Estimates, from a fitted model

The material of interest, Mn3Ga0.49Sn0.51, has an ML-estimated Debye θ of 290 K.
The material of interest, Tb2Cu3Sn2Se10, has an ML-estimated Debye θ of 236 K.
The material of interest, NbAgGa, has an ML-estimated Debye θ of 339 K.
The material of interest, Li6La3N5, has an ML-estimated Debye θ of 494 K.
The material of interest, Tl3FeI5, has an ML-estimated Debye θ of 98.8 K.
The material of interest, LaNb2Mo (Im-3m, #229), has an ML-estimated Debye θ of 160 K.
The material of interest, LaPtBi2, has an ML-estimated Debye θ of 193 K.